Surrogate-model predictions

| compound | system | functional | remark | (+1/0) level measured from the valence band maximum [eV] |
|---|---|---|---|---|
| ferroelectric orthorhombic HfO2 | nearest-neighbour pair of the Lu_Hf substitutional defect and Li at an interstitial site | ML-estimated HSE06 | shallow levels aren't counted | 0.43 |